Estimates for ideal, clean interfaces

We ran estimated r2SCAN+rVV10 on the YSi(001)/Cu3VS4(110) interface (remark: this method failed a lab check: work of separation) and found that its work of interfacial separation is 1.59 J/m². When the SnO2(110)/BaH2(001) interface is calculated with estimated r2SCAN+rVV10, the work of interfacial separation is 1.53 J/m². When the Cd(0001)/AuZn(111) interface is calculated with estimated r2SCAN+rVV10, the work of interfacial separation is 1.59 J/m². We ran estimated r2SCAN+rVV10 on the HfC(100)/NbRh3(100) interface and found that its work of interfacial separation is 3.38 J/m². We ran estimated r2SCAN+rVV10 on Cmcm YGe(111) on Fm-3m K2PtCl6(110) (remark: this method failed a lab check: work of separation) and found that its work of interfacial separation is 1.42 J/m². We ran estimated r2SCAN+rVV10 on I4/mmm TiAl3(112) on Pm-3m TmTl(110) and found that its work of interfacial separation is 2.24 J/m². We ran estimated r2SCAN+rVV10 on the NbB2(10-11)/ScSi(111) interface and found that its work of interfacial separation is 2.79 J/m². We ran estimated r2SCAN+rVV10 on the Tm(10-11)/Mg(10-10) interface and found that its work of interfacial separation is 1.89 J/m².